Predictions of a model fitted to DFT for real and hypothetical materials (not simulated directly):

Calculations on Na7Ca2Pd in P4/nmm with ML-r2SCAN yield a solar absorptance of an opaque sample of 15.2 %.

With ML-r2SCAN, we obtain for Y8IrAu2 in C2/m a solar absorptance of an opaque sample of 46.0 %.

With ML-r2SCAN, we obtain for Ca3Y6Ta3P4Pd34 in R3m a solar absorptance of an opaque sample of 43.6 %.

With ML-r2SCAN+rVV10, we obtain for Y4Te3S in R-3m a solar absorptance of an opaque sample of 48.9 %.

With ML-r2SCAN, we obtain for GePdPt2 in I4/mmm a solar absorptance of an opaque sample of 39.2 %.

With ML-r2SCAN, we obtain for Mg2CuAu4 in I4/mmm a solar absorptance of an opaque sample of 24.1 %.

With ML-r2SCAN, we obtain for Hf3NiSi3 in C2/m a solar absorptance of an opaque sample of 47.5 %.

With ML-r2SCAN, we obtain for Ca4La3MgPd8Au8 in Pmmm a solar absorptance of an opaque sample of 41.6 %.

With ML-r2SCAN, we obtain for Y5Ge3C in P63/mcm a solar absorptance of an opaque sample of 53.8 %.

With ML-r2SCAN, we obtain for Ba2Bi2Te5 in P4/mmm a solar absorptance of an opaque sample of 52.2 %.

Calculations on Mg2V6BP in P-1 with ML-r2SCAN yield a solar absorptance of an opaque sample of 43.7 %.

Calculations on Th3P2 in P-3m1 with ML-r2SCAN+rVV10 yield a solar absorptance of an opaque sample of 43.5 %.